Approximate values: calculated results with some random noise added.

Next is P63/mmc Al5C3N(0001) on C2/m MgV2O6(001), where approximate r2SCAN+rVV10 with HSE06 band edges puts the Ev(Al5C3N) - Ev(MgV2O6) at 2.1 eV.
Approximate r2SCAN+rVV10 with HSE06 band edges | tetragonal CuGaSe2(110) deposited on half-Heusler YPtSb(110) | Ev(CuGaSe2) - Ev(YPtSb) | about -0.77 eV
What does approximate r2SCAN+rVV10 with HSE06 band edges give for the Ev(Fe2O3) - Ev(AlInN2) of R-3c Fe2O3(01-12) on Pmc21 AlInN2(010) [wurtzite (10-10)]? -0.9 eV.
For the Ev(GeO2) - Ev(KNdTe2) for tetragonal GeO2(100) deposited on rhombohedral KNdTe2(10-11) (remark: 4f levels left out), the approximate r2SCAN+rVV10 with HSE06 band edges value is about -3.6 eV.
In the approximate r2SCAN+rVV10 with HSE06 band edges description of orthorhombic Cs2P3(111) deposited on InSe(0001) (P6_3/mmc), the Ev(Cs2P3) - Ev(InSe) is 1.3 eV.
If you need the Ev(ZnS) - Ev(SnO) for cubic ZnS(100) deposited on tetragonal SnO(001), approximate r2SCAN+rVV10 with HSE06 band edges gives about -0.90 eV.
If you need the Ev(GaS) - Ev(PdF4) for P63/mmc GaS(0001) on Fdd2 PdF4(100), approximate r2SCAN+rVV10 with HSE06 band edges gives about 1.82 eV.
Based on approximate r2SCAN+rVV10 with HSE06 band edges, the Ev(BiOI) - Ev(BeO) for tetragonal BiOI(001) deposited on hexagonal BeO(10-10) is estimated at about 1.4 eV.
The entry for tetragonal InGaP2(100) [zincblende (110)] deposited on cubic ZrO2(110) records the approximate r2SCAN+rVV10 with HSE06 band edges Ev(InGaP2) - Ev(ZrO2) as 3.22 eV.
We consider orthorhombic Zn2SnO4(010) [spinel (110)] deposited on monoclinic As2Se3(010), for which the approximate r2SCAN+rVV10 with HSE06 band edges Ev(Zn2SnO4) - Ev(As2Se3) is -1.7 eV.
The Ev(ZnGa2O4) - Ev(ZnSnAs2) for cubic ZnGa2O4(100) deposited on tetragonal ZnSnAs2(100), according to approximate r2SCAN+rVV10 with HSE06 band edges, is about -2.6 eV.
Applied to tetragonal CdSnP2(100) deposited on tetragonal BaCu2O2(001), approximate r2SCAN+rVV10 with HSE06 band edges gives the Ev(CdSnP2) - Ev(BaCu2O2) as about 0.59 eV.
The approximate r2SCAN+rVV10 with HSE06 band edges functional places the Ev(SrO2) - Ev(Sc2S3) for I4/mmm SrO2(001) on Fddd Sc2S3(001) at -1.8 eV.
